Estimated by a model fitted to DFT

{"compound": "CoGa(110) (Pm-3m)/BAs(110) (F-43m) junction", "method": "estimated r²SCAN+rVV10", "remark": "this method failed a lab check: work of separation", "work of separation [J/m²]": 1.84}
{"compound": "ScGe2(021) (Cmcm)/V6Si5(011) (Ibam) junction", "method": "estimated r²SCAN+rVV10", "work of separation [J/m²]": 2.56}
{"compound": "Cmcm ScGe(001) on C2/m CuAl(10-1)", "method": "estimated r²SCAN+rVV10", "work of separation [J/m²]": 2.36}
{"compound": "P42/mnm RuO2(101) on Cmc21 Al4CO4(110)", "method": "estimated r²SCAN+rVV10", "remark": "this method failed a lab check: work of separation", "work of separation [J/m²]": 1.17}
{"compound": "PaIr3(110) (Pm-3m)/CuInSe2(103) (I-42d) junction", "method": "estimated r²SCAN+rVV10", "remark": "this method failed a lab check: work of separation", "work of separation [J/m²]": 2.69}
{"compound": "MgB4(001) (Pnma)/GeS(100) (Pnma) junction", "method": "estimated r²SCAN+rVV10", "work of separation [J/m²]": 1.3}
{"compound": "LaZn5(0001) (P6/mmm)/NbIr3(110) (Pm-3m) junction", "method": "estimated r²SCAN+rVV10", "work of separation [J/m²]": 4.24}
{"compound": "P63/mmc Ti2AlC(0001) on R-3m TlBiTe2(01-12)", "method": "estimated r²SCAN+rVV10", "remark": "this method failed a lab check: work of separation", "work of separation [J/m²]": 2.7}
{"compound": "Rh(111)/Al-terminated Ta2AlC(0001) (211 MAX structure)", "method": "estimated r²SCAN+rVV10", "remark": "this method has passed no lab check, and failed one on pairs that react", "work of separation [J/m²]": 5.15}
{"compound": "Co2Si(001) (Pnma)/V3Ge(100) (Pm-3n) junction", "method": "estimated r²SCAN+rVV10", "work of separation [J/m²]": 4.41}
{"compound": "Fm-3m ScSb(100) on Fm-3m Al(110)", "method": "estimated r²SCAN+rVV10", "work of separation [J/m²]": 1.09}
{"compound": "Fd-3m LaNi2(100) on P4/mbm KAlF4(001)", "method": "estimated r²SCAN+rVV10", "remark": "this method failed a lab check: work of separation", "work of separation [J/m²]": 0.82}
{"compound": "W(110) (Im-3m)/LaPb3(100) (Pm-3m) junction", "method": "estimated r²SCAN+rVV10", "work of separation [J/m²]": 2.53}
{"compound": "C2/m Pt3Si(110) on P-31m Ta2N(11-2-1)", "method": "estimated r²SCAN+rVV10", "work of separation [J/m²]": 4.17}
{"compound": "Pd(001)/B-terminated ScB2(11−21) (aluminium diboride structure)", "method": "estimated r²SCAN+rVV10", "remark": "this method has passed no lab check, and failed one on pairs that react", "work of separation [J/m²]": 4.27}
{"compound": "F-43m ZnTe(100) on F-43m LiAlSi(110)", "method": "estimated r²SCAN+rVV10", "work of separation [J/m²]": 0.68}
{"compound": "CoGe2(201) (Cmce)/Ga2AsP(100) (P-4m2) [zincblende (110)] junction", "method": "estimated r²SCAN+rVV10", "remark": "this method failed a lab check: work of separation", "work of separation [J/m²]": 1.31}
{"compound": "VRh3(110) (Pm-3m)/ZrW2(100) (Fd-3m) junction", "method": "estimated r²SCAN+rVV10", "work of separation [J/m²]": 6.1}
{"compound": "ScRh3(110) (Pm-3m)/CoGe2(111) (Cmce) junction", "method": "estimated r²SCAN+rVV10", "work of separation [J/m²]": 3.86}
{"compound": "ZrAl3(101) (I4/mmm)/VFeSb(110) (F-43m) junction", "method": "estimated r²SCAN+rVV10", "remark": "this method failed a lab check: work of separation", "work of separation [J/m²]": 2.84}
{"compound": "I4/mmm In(101) on I-42d CuAlTe2(001)", "method": "estimated r²SCAN+rVV10", "remark": "this method failed a lab check: work of separation", "work of separation [J/m²]": 0.35}
{"compound": "LaPb3(100) (Pm-3m)/Mo(100) (Im-3m) junction", "method": "estimated r²SCAN+rVV10", "work of separation [J/m²]": 2.85}
{"compound": "Co2FeAl(110) (Fm-3m)/NbPd3(112) (I4/mmm) junction", "method": "estimated r²SCAN+rVV10", "work of separation [J/m²]": 4.27}
{"compound": "Fe(111) (Im-3m)/Al(110) (Fm-3m) junction", "method": "estimated r²SCAN+rVV10", "work of separation [J/m²]": 4.07}
{"compound": "VRh3(111) (Pm-3m)/AgI(111)A (F-43m) junction", "method": "estimated r²SCAN+rVV10", "remark": "this method failed a lab check: work of separation", "work of separation [J/m²]": 1.25}
{"compound": "PtGe2(110) (Pnnm)/SrZrO3(001) (Pnma) junction", "method": "estimated r²SCAN+rVV10", "remark": "this method failed a lab check: work of separation", "work of separation [J/m²]": 1.29}
{"compound": "TiSi2(010) (Fddd)/AgGaSe2(110) (I-42d) junction", "method": "estimated r²SCAN+rVV10", "remark": "this method failed a lab check: work of separation", "work of separation [J/m²]": 1.26}
{"compound": "In(101)/Mo2N(001) (anti-anatase structure)", "method": "estimated r²SCAN+rVV10", "remark": "this method has passed no lab check, and failed one on pairs that react", "work of separation [J/m²]": 2.07}
{"compound": "Ta5B6(010) (Cmmm)/Cu3PSe4(110) (Pmn21) junction", "method": "estimated r²SCAN+rVV10", "remark": "this method failed a lab check: work of separation", "work of separation [J/m²]": 2.31}
{"compound": "P63/mmc La(0001) on F-43m AlP(110)", "method": "estimated r²SCAN+rVV10", "remark": "this method failed a lab check: work of separation", "work of separation [J/m²]": 1.87}
{"compound": "Fm-3m ScSb(100) on P-6m2 NbN(10-12)", "method": "estimated r²SCAN+rVV10", "work of separation [J/m²]": 3.09}
{"compound": "P4/mmm MnAl(001) on R-3m CsICl2(11-20)", "method": "estimated r²SCAN+rVV10", "remark": "this method failed a lab check: work of separation", "work of separation [J/m²]": 1.27}